Formula, Space group, Case, Method, Remark, Result
"Ba–Zr–Al–Sc–O glass (11.6 at.% Ba, 11.2 at.% Zr, 10 at.% Al, 7.2 at.% Sc and 59.9 at.% O)", -, -, ML-r²SCAN+rVV10, a learned potential made the glass, Young's modulus 84 GPa
Ti2Ni3P, R-3m, (0001) surface, an ML model of the study of adsorption in HSE06 (starting from r²SCAN's structures), -, adsorption energy of H by HSE06 -0.7 eV
rhombohedral ZnTi3O7·3H2O, "R-3, no. 148", -, ML-r²SCAN+U+rVV10, -, shear modulus 35 GPa
NaC4, C2/m, (001) surface, ML-r2SCAN meta-GGA, -, surface energy 0.2 J/m2